Q: What does ML-r2SCAN give for CeHf₇WO₁₉ in P3m1, no. 156?
A: The ΘD from the first moment of the phonon DOS is 685 K.

Task: estimate the ML-r2SCAN result for Ca₃Sc(BO₃)₃ in R3̄, no. 148.
Answer: ΘD from the first moment of the phonon DOS 949 K